Estimates for ideal, clean interfaces

compound & method & remark & separation work [J m-2] \\
\hline
palmierite-type Ba$_{3}$V$_{2}$O$_{8}$(0001) with a hexagonal Zr(0001) overlayer & ML-predicted r2SCAN+rVV10 & this method failed a lab check: work of separation & 1.31 \\